A fitted model's guesses for possibly hypothetical materials (not first-principles results).

Within ML-DFT-HSE06, RuNa2O4 (111) in #14 (from the bulk band edges) is found to have an IP of 6.21 eV.